Learned estimates of DFT results for real and hypothetical materials

When NiCrO4 (nickel chromate) (space group Cmcm) (temperature: 300 K) is calculated with ML-r2SCAN+U, the lattice thermal conductivity without isotope scattering is 13.1 W m⁻¹ K⁻¹. When Fm-3m ThN(111) on Pm-3m NbIr3(100) is calculated with ML-r2SCAN+rVV10 (remark: this method failed a lab check), the work of separation per unit area is 5.04 J m-2. We ran ML-r2SCAN+rVV10 on Ca (111) deposited on V-terminated V3Si (111) (remark: this method failed a lab check) and found that its interface separation energy is 2.05 J m-2. We ran ML-r²SCAN on (B,Gd)Ox-inserted amorphous SiO2/HfO2 (inserted cations: 75% B, 25% Gd) (remark: a learned potential made the glass; this method failed a lab check; the HfO2 is largely crystalline) and found that its ΔVT is -0.263 V.